Learned estimates of DFT results for materials that may not exist (not calculations)

tetragonal TiAl(110)/monoclinic Cu2GeS3(010) stack
functional: ML-r2SCAN+rVV10 with HSE06 band edges
remark: this method failed a lab check
electron barrier: 0.34 eV

monoclinic CuAl(001)/tetragonal ZnF2(110) stack
functional: ML-r2SCAN+rVV10 with HSE06 band edges
remark: this method failed a lab check
electron barrier: 1.06 eV

cubic Au(111)/orthorhombic Li3PO4(100) stack
functional: ML-r2SCAN+rVV10 with HSE06 band edges
remark: this method failed a lab check
electron barrier: 4.85 eV

hexagonal Ti2AlN(0001)/cubic K2Te(111) stack
functional: ML-r2SCAN+rVV10 with HSE06 band edges
remark: this method failed a lab check
electron barrier: 0.01 eV

I-43d Y2C3(100) on Fm-3m SrTe(100), fit 2
functional: ML-r2SCAN+rVV10 with HSE06 band edges
remark: this method failed a lab check
electron barrier: 0.51 eV

monoclinic Ni3Sn4(001)/cubic Li2Te(110) stack
functional: ML-r2SCAN+rVV10 with HSE06 band edges
remark: this method failed a lab check
electron barrier: 1.42 eV

tetragonal Ti5Se4(100)/cubic C(110) stack
functional: ML-r2SCAN+rVV10 with HSE06 band edges
remark: this method failed a lab check
electron barrier: 4.11 eV

orthorhombic PtGe(001)/cubic GaN(100) stack
functional: ML-r2SCAN+rVV10 with HSE06 band edges
remark: this method failed a lab check
electron barrier: 1.02 eV

cubic Al(100)/orthorhombic CaSc2O4(100) stack
functional: ML-r2SCAN+rVV10 with HSE06 band edges
remark: this method failed a lab check
electron barrier: 1.76 eV

Fm-3m Rh(100) on Fd-3m MgAl2O4(110)
functional: ML-r2SCAN+rVV10 with HSE06 band edges
remark: this method failed a lab check
electron barrier: 3.65 eV

hexagonal Mg(0001)/rhombohedral RbTbSe2(0001) stack
functional: ML-r2SCAN+rVV10 with HSE06 band edges
remark: this method failed a lab check; 4f levels left out
electron barrier: 2.62 eV

cubic LaMg2(100)/cubic Li3Sb(110) stack, lattice match 2
functional: ML-r2SCAN+rVV10 with HSE06 band edges
remark: this method failed a lab check
electron barrier: 0.30 eV

cubic Au(111)/tetragonal SrHCl(001) stack
functional: ML-r2SCAN+rVV10 with HSE06 band edges
remark: this method failed a lab check
electron barrier: 2.82 eV

hexagonal MoP(10-10)/tetragonal ZnSnSb2(110) stack
functional: ML-r2SCAN+rVV10 with HSE06 band edges
remark: this method failed a lab check
electron barrier: 0.17 eV

cubic LaCd(110)/monoclinic Te2O5(001) stack
functional: ML-r2SCAN+rVV10 with HSE06 band edges
remark: this method failed a lab check
electron barrier: 0.34 eV

orthorhombic Ga(100)/hexagonal BaAgP(0001) stack
functional: ML-r2SCAN+rVV10 with HSE06 band edges
remark: this method failed a lab check
electron barrier: 0.91 eV

cubic Nb3Sn(110)/trigonal Li2ZrF6(10-10) stack
functional: ML-r2SCAN+rVV10 with HSE06 band edges
remark: this method failed a lab check
electron barrier: 1.35 eV

rhombohedral PtCoO2(0001)/trigonal MgBe2N2(0001) stack, lattice match 4
functional: ML-r2SCAN+rVV10 with HSE06 band edges
remark: this method failed a lab check
electron barrier: 3.40 eV

cubic NiSi2(110)/hexagonal MgTe(10-10) stack
functional: ML-r2SCAN+rVV10 with HSE06 band edges
remark: this method failed a lab check
electron barrier: 1.72 eV

cubic Ag(111)/InSe(0001) (P-6m2) stack
functional: ML-r2SCAN+rVV10 with HSE06 band edges
remark: this method failed a lab check
electron barrier: -0.27 eV

P63/mmc C(0001) on C2/m BiS2(110)
functional: ML-r2SCAN+rVV10 with HSE06 band edges
remark: this method failed a lab check
electron barrier: 0.61 eV

hexagonal WC(10-10)/hexagonal K3Sb(10-11) stack
functional: ML-r2SCAN+rVV10 with HSE06 band edges
remark: this method failed a lab check
electron barrier: 0.17 eV

hexagonal NbGe2(10-10)/cubic CdSe(110) stack
functional: ML-r2SCAN+rVV10 with HSE06 band edges
remark: this method failed a lab check
electron barrier: -0.07 eV

cubic YPd3(100)/orthorhombic InSbS3(001) stack
functional: ML-r2SCAN+rVV10 with HSE06 band edges
remark: this method failed a lab check
electron barrier: 0.45 eV

Cmcm Pd3Te2(010) on Ia-3 Gd2O3(110)
functional: ML-r2SCAN+rVV10 with HSE06 band edges
remark: this method failed a lab check; 4f levels left out
electron barrier: 2.60 eV

cubic K(110)/cubic TaRuSb(110) stack
functional: ML-r2SCAN+rVV10 with HSE06 band edges
remark: this method failed a lab check
electron barrier: 0.60 eV

Pm-3m RuAl(110) on Fm-3m GeTe(100)
functional: ML-r2SCAN+rVV10 with HSE06 band edges
remark: this method failed a lab check
electron barrier: 0.34 eV

P6/mmm BaAg5(0001) on P4/nmm BaHfN2(001)
functional: ML-r2SCAN+rVV10 with HSE06 band edges
remark: this method failed a lab check
electron barrier: 1.04 eV

cubic LaRu2(110)/orthorhombic SrZnO2(001) stack
functional: ML-r2SCAN+rVV10 with HSE06 band edges
remark: this method failed a lab check
electron barrier: 0.53 eV

P4/mmm CoPt(100) on P21 HfZrO4(001) [ferroelectric hafnia (100)]
functional: ML-r2SCAN+rVV10 with HSE06 band edges
remark: this method failed a lab check
electron barrier: 1.64 eV

cubic Th(111)/cubic PrN(100) stack
functional: ML-r2SCAN+rVV10 with HSE06 band edges
remark: this method failed a lab check; 4f levels left out
electron barrier: -0.51 eV

orthorhombic Cu3Al(100)/cubic InAs(100) stack
functional: ML-r2SCAN+rVV10 with HSE06 band edges
remark: this method failed a lab check
electron barrier: -0.12 eV